Neural-network predictions for real and hypothetical materials

Task: estimate the ML-r²SCAN result for RhCu2O3 in C2/m.
Answer: elastic shear modulus 37.8 GPa

Task: estimate the ML-r²SCAN+rVV10 result for the ordered ZnTe0.875Se0.125(110) surface in F-43m (from the bulk band edges).
Answer: ionization energy 5.42 eV

Q: What does ML-r²SCAN+rVV10 give for the Mg(10-10)/1L PtTe2 junction?
A: The energy per unit area to separate the interface into unrelaxed slabs is 0.76 J/m^2.

Task: estimate the ML-r²SCAN result for Cu4In2Ti6O17 in P-1.
Answer: average lattice thermal conductivity κL at 300 K without isotope scattering (Boltzmann transport equation, r2SCAN) 2.30 W/mK